Predictions of a model fitted to DFT for known or invented materials (not first-principles results).

Compound; Method; Remark; Result
(Al₂O₃)₀.₄₇₁(SrO)₀.₅₂₉ glass; ML-r2SCAN; a learned potential made the glass; form. energy -3.17 eV per atom
Al₃₀Sb₁₃Se₅₇ glass (at.%); ML-r2SCAN+D3; a learned potential made the glass; estimated band gap excluding tail states 2.04 eV
NaTaO₃/BaₓSr₁₋ₓTiO₃ (x = 0.5) heterojunction (substrate: LaAl₀.₇₅Sc₀.₂₅O₃(001)); an ML model of a dielectric-dependent hybrid + SOC; this method failed a lab check; CBM of Ba₀.₅Sr₀.₅TiO₃ relative to NaTaO₃ -0.44 eV
Ga₀.₆Ta₀.₃₂Al₀.₀₈O₁.₀₆₇N₀.₅₀₂ glass; ML-HSE06; a learned potential made the glass; estimated energy gap including band tails 3.54 eV